Surrogate-model predictions

{"formula": "I4/mcm Co2B(211) on Cmcm V2B3(111)", "xc": "ML-estimated r2SCAN+rVV10", "ideal work of separation [J/m^2]": 4.48}
{"formula": "film of cubic PbS (100) on cubic Li2AgSb (100)", "xc": "ML-estimated r2SCAN+rVV10", "ideal work of separation [J/m^2]": 0.73}
{"formula": "film of hexagonal CdSe (11-20) on trigonal Sm2O2S (0001)", "xc": "ML-estimated r2SCAN+rVV10", "ideal work of separation [J/m^2]": 0.58}
{"formula": "film of cubic YH2 (110) on olivine-type Ca2GeO4 (010)", "xc": "ML-estimated r2SCAN+rVV10", "remark": "this method failed a lab check: work of separation", "ideal work of separation [J/m^2]": 1.49}